Machine-learning estimates, not calculations

Within ML-predicted r²SCAN, Be migration by the interstitial mechanism in ZnS (space group F-43m) (zinc-blende, charge +2) is found to have a migration barrier of 0.78 eV. Vacancy-mediated Bi diffusion on the Si sublattice in diamond-cubic Si (space group Fd-3m) (q = 0) was studied in ML-predicted r²SCAN, where its migration barrier equals 1.97 eV. Within ML-estimated r²SCAN, Cr diffusing interstitially in garnet Y3Al5O12 (space group Ia-3d) (q = +1) is found to have a migration barrier of 0.61 eV. Within estimated r²SCAN, Y migration by the interstitial mechanism in SiO2 (space group P3221) (α-quartz, charge +1) is found to have a migration barrier of 0.51 eV. As migration by the vacancy mechanism in W (space group Im-3m) (bcc, on W's site, paired with a vacancy of W) was studied in ML-estimated r²SCAN, where its migration barrier equals 2.08 eV. A nearest-neighbor Cu_Zn–Co_i pair in zincite (ZnO) was studied in ML-predicted HSE, where its binding energy (positive if they attract) (Cu_Zn(0) + Co_i(+1) → Cu_Zn–Co_i(+1)) equals 0.52 eV. Within ML-estimated HSE, a nearest-neighbor Y_Al–N_i pair in alpha-Al2O3 (space group R-3c) (remark: shallow levels aren't counted) is found to have a transition level below conduction band (+3/+2) of 7.75 eV. A nearest-neighbor Ag_Ga–C_N pair in α-GaN was studied in surrogate HSE (remark: shallow levels aren't counted), where its transition level below conduction band (-2/-3) equals 0.14 eV. Within ML-estimated HSE, Ge diffusing interstitially in β-Ga2O3 (space group C2/m) (q = 0) is found to have a migration barrier of 0.61 eV. Within surrogate HSE, a nearest-neighbor Mg_C–O_Si pair in zinc-blende SiC (remark: shallow levels aren't counted) is found to have a transition level above valence band (+1/0) of 0.78 eV. Within ML-predicted r²SCAN, vacancy-mediated Cr diffusion on the Ag sublattice in fcc Ag (space group Fm-3m) is found to have a migration barrier of 0.7 eV. C on Zn's site next to interstitial K in zinc-blende ZnSe (space group F-43m) was studied in estimated HSE, where its binding energy (positive if they attract) (Fermi level at the valence band's top) equals -0.4 eV. Ca diffusing interstitially in rhombohedral LiTaO3 (space group R3c) (q = +2) was studied in ML-estimated r²SCAN, where its migration barrier equals 2.06 eV. Lu on Hf's site next to S on O's site in HfO2 (space group Pca21) was studied in ML-predicted HSE, where its binding energy (positive if they attract) (between neutral defects) equals 1.32 eV. Vanadium diffusing interstitially in bulk 2H-WSe2 (space group P63/mmc) (q = 0) was studied in ML-estimated r²SCAN, where its migration barrier equals 1.44 eV. Within ML-estimated HSE, a nearest-neighbor Cl_S–Fe_i pair in 2H-MoS2 (space group P63/mmc) is found to have a binding energy (positive if they attract) (Fermi level at the conduction band's bottom) of 0.35 eV. A nearest-neighbor Ga_As–Zr_Ga pair in zinc-blende GaAs was studied in ML-HSE (remark: shallow levels aren't counted), where its transition level above valence band (+1/0) equals 0.17 eV. A nearest-neighbor C_Mg–Cu_Mg pair in periclase (MgO) was studied in ML-predicted HSE, where its binding energy (positive if they attract) (Fermi level at the conduction band's bottom) equals 0.59 eV. A nearest-neighbor F_S–Mg_W pair in 2H-WS2 was studied in ML-HSE, where its binding energy (positive if they attract) (Fermi level at mid-gap) equals 2.26 eV. Hf on Zr's site next to Li on Zr's site in monoclinic ZrO2 (space group P21/c) was studied in ML-predicted HSE (remark: shallow levels aren't counted), where its transition level above valence band (+1/0) equals 0.72 eV. Within ML-estimated HSE, a nearest-neighbor B_Si–N_i pair in zinc-blende Si0.5Ge0.5 (an ordered alloy) is found to have a binding energy (positive if they attract) (Fermi level at the conduction band's bottom) of -0.11 eV. Be on In's site next to a vacancy of O in bixbyite In2O3 (space group Ia-3) was studied in ML-HSE, where its binding energy (positive if they attract) (Fermi level at the conduction band's bottom) equals 1.66 eV. A nearest-neighbor Cl_i–Mn_i pair in cubic diamond (C) was studied in estimated HSE (remark: shallow levels aren't counted), where its transition level above valence band (+2/+1) equals 1.58 eV. A nearest-neighbor H_i–K_i pair in rutile SnO2 was studied in ML-predicted HSE, where its binding energy (positive if they attract) (Fermi level at mid-gap) equals -0.2 eV.